Machine-learning estimates for materials that may not exist (not calculations):

## Cr impurity in Cu at T = 900 K
ML-DFT-r2SCAN results
ΔG_seg (bulk → GB): -0.30 eV